Machine-learning estimates, not calculations

Co(0001) (P63/mmc)/MoP(10-11) (P-6m2) junction
functional: estimated r2SCAN+rVV10
work of separation per unit area: 4.07 J m-2

RuGe(110) (P213)/AlAs(110) (F-43m) junction
functional: estimated r2SCAN+rVV10
work of separation per unit area: 1.72 J m-2

Pm-3m YPt3(110) on Fm-3m Cs2TeCl6(110)
functional: estimated r2SCAN+rVV10
remark: this method failed a lab check: work of separation
work of separation per unit area: 1.3 J m-2

C2/m TaAs2(20-1) on R-3m SrCeN2(10-14)
functional: estimated r2SCAN+rVV10
remark: this method failed a lab check: work of separation
work of separation per unit area: 1.36 J m-2

CoSi(100) (P213)/BaSe3(100) (P-421m) junction
functional: estimated r2SCAN+rVV10
remark: this method failed a lab check: work of separation
work of separation per unit area: 1.18 J m-2

IrGe4(10-10) (P3121)/ZnSiN2(100) (Pna21) junction
functional: estimated r2SCAN+rVV10
remark: this method failed a lab check: work of separation
work of separation per unit area: 1.76 J m-2

HfC(100) (Fm-3m)/V5Si3(110) (I4/mcm) junction
functional: estimated r2SCAN+rVV10
work of separation per unit area: 3.89 J m-2

V3B4(001) (Immm)/LiZn(110) (Fd-3m) junction
functional: estimated r2SCAN+rVV10
work of separation per unit area: 2.78 J m-2

Co(110) (Fm-3m)/CaHCl(001) (P4/nmm) junction
functional: estimated r2SCAN+rVV10
remark: this method failed a lab check: work of separation
work of separation per unit area: 0.43 J m-2

Cu(110) (Fm-3m)/SrNb2O6(010) (P21/c) junction
functional: estimated r2SCAN+rVV10
remark: this method failed a lab check: work of separation
work of separation per unit area: 1.08 J m-2

Pm-3m NbRh3(100) on Fm-3m HfB12(111)
functional: estimated r2SCAN+rVV10
work of separation per unit area: 5.68 J m-2

C40-type TaSi2(0001)/Ca(111) interface
functional: estimated r2SCAN+rVV10
remark: this method has passed no lab check, and failed one on pairs that react
interface separation energy: 2.41 J m-2

Pt(111) (Fm-3m)/PtS(001) (P42/mmc) junction
functional: estimated r2SCAN+rVV10
remark: this method failed a lab check: work of separation
work of separation per unit area: 1.8 J m-2

FeRh(110) (Pm-3m)/Pt(110) (Fm-3m) junction
functional: estimated r2SCAN+rVV10
work of separation per unit area: 4.57 J m-2

V3B2(201) (P4/mbm)/ZrIr3(100) (Pm-3m) junction
functional: estimated r2SCAN+rVV10
work of separation per unit area: 5.83 J m-2

Ni3Si(110) (Pm-3m)/LaCd(110) (Pm-3m) junction
functional: estimated r2SCAN+rVV10
work of separation per unit area: 3.52 J m-2